Estimates, from a fitted model

Columns: ML-estimated enthalpy of formation [eV/atom]; ML-estimated Debye temperature [K]; ML-estimated volume per atom [Å³]
Al6H4Se4 | -0.49 262 19.73
Co2F7Rh | -2.07 371 11.79
HoTi13 | -0.03 359 18.35
RbGaBr4 | -1.45 124 35.6
Ba2Nb2O7 | -3.18 372 14.53
Ti5As4 | -0.99 411 16.42
Fm-3m Na0.05Ag0.95Cl | -0.70 156 21.8
Ba3Cl2O2 | -3.02 222 25.4
AuLa3N6 | -0.94 325 15.77
Se6O11 | -0.80 228 14.91
Br6InKNi | -1.11 134 31.1
FeH8O8 | -0.85 341 9.00
Li2Mg | -0.04 336 21.6
Au2Pd | -0.09 206 16.12
LaAg13 | -0.07 207 18.42
BiEu2O2 | -2.56 203 22.4